Surrogate-model predictions

orthorhombic KO(110)/pyrite-type RuTe2(100) interface by surrogate r2SCAN+rVV10 → work of separation 0.5 J/m²